Estimates, from a fitted model

For each compound: ML-estimated band gap [electron volts]; ML-estimated bulk modulus [gigapascals]; ML-estimated fusion temperature [K]; ML-estimated volume per atom [Å³]
As2 Mg4 S1, 1.80 53 1587 21.5
Rb0.3Cs0.7Cl, 8.01 17.8 887 35.3
O2 Pb1 Sr2, 1.23 52 1577 22.3
Ce1 Er1 Se3, 1.11 72 1815 25.9
Cr1 Gd6 O12, 2.47 144 2100 14.01
Ce1 O3 Y1, 3.00 141 2538 15.00
Ge0.808Sn0.202S, 1.45 36.2 846 21.7
Sb2 Se4 Zn1, 1.13 28.0 850 26.4